Surrogate-model predictions

Q: What does estimated HSE06 give for a complex of a Br atom occupying an O site and a missing O atom in bixbyite Sc2O3 (remark: shallow levels aren't counted)?
A: The energy of the +3/+2 transition above the valence band top is 3.42 eV.

Task: estimate the ML-estimated HSE06 result for a nearest-neighbor pair of an extra, interstitial N atom and a V_F vacancy in fluorite CaF2 (remark: shallow levels aren't counted).
Answer: transition level for +4/+3 relative to the VBM 0.57 eV

Task: estimate the ML-HSE06 result for a nearest-neighbor pair of Ti at a Hf site and a Te_O substitution in monoclinic HfO2 (remark: shallow levels aren't counted).
Answer: location of ε(+6/+4) above the valence band edge 0.85 eV

Q: What does ML-HSE06 give for substitutional phosphorus on the nitrogen sublattice beside boron in place of one silicon atom in orthorhombic Si2N2O (remark: shallow levels aren't counted)?
A: The ε(+1/0) referenced to the valence band edge is 1.62 eV.

Q: What does ML-predicted HSE06 give for the 1NN complex of substitutional N on the O site with Ga at a site normally held by Hf in hafnon, HfSiO4 (remark: shallow levels aren't counted)?
A: The ε(+2/+1) above the valence band maximum is 1.59 eV.

Q: What does ML-HSE06 give for K replacing a Zr atom paired with a vacant Zr site in monoclinic ZrO2 (remark: shallow levels aren't counted)?
A: The -3/-5 ionization level above the VBM is 2.47 eV.

Q: What does ML-HSE06 give for the nearest-neighbour pair of substitutional Al on the Mo site and As substituting for Mo in bulk 2H-MoS2 (remark: shallow levels aren't counted)?
A: The 0/-1 level relative to the VBM is 0.06 eV.

Q: What does ML-estimated HSE06 give for substitutional Ti on the Zn site and one Zr atom in place of a host Zn atom on neighbouring sites in wurtzite ZnO (remark: shallow levels aren't counted)?
A: The location of ε(+3/+2) above the valence band edge is 2.02 eV.

Q: What does ML-estimated HSE06 give for a complex of a substitutional As impurity and vanadium in an interstitial position in Si (elemental silicon) (remark: shallow levels aren't counted)?
A: The (0/+1) thermodynamic transition level above the valence band edge is 0.82 eV.

Task: estimate the surrogate HSE06 result for a complex of the C vacancy and a Cu_i interstitial in cubic diamond (C) (remark: shallow levels aren't counted).
Answer: +1/0 charge-state transition energy above the VBM 0.71 eV

Q: What does estimated HSE06 give for aluminum at a germanium site next to nickel in place of one germanium atom in rutile GeO2 in P42/mnm (remark: shallow levels aren't counted)?
A: The E(+1/0) − E_VBM is 0.14 eV.

Q: What does ML-estimated HSE06 give for Ga on Y's site next to Si on Y's site in bixbyite Y2O3 (remark: shallow levels aren't counted)?
A: The +1/-1 level relative to the VBM is 4.63 eV.

Task: estimate the surrogate HSE06 result for a Be_Ga substitution paired with Si in place of one N atom in α-GaN (remark: shallow levels aren't counted).
Answer: 0/-1 charge-state transition energy above the VBM 1.75 eV

Task: estimate the ML-estimated HSE06 result for the Ba_Mg substitutional defect and the Ga_Mg substitutional defect side by side in MgO in Fm-3m (remark: shallow levels aren't counted).
Answer: +1/-1 thermodynamic level (from VBM) 5.65 eV

Q: What does surrogate HSE06 give for a complex of the Cl-on-O substitution and a single Be interstitial at nearest-neighbour separation in β-Ga2O3 (remark: shallow levels aren't counted)?
A: The ε(+3/+1) − E_V is 3.67 eV.

Task: estimate the ML-HSE06 result for the nearest-neighbour configuration of an interstitial C atom and the F-on-O substitution in α-BeO (remark: shallow levels aren't counted).
Answer: -1/-3 level relative to the VBM 8.82 eV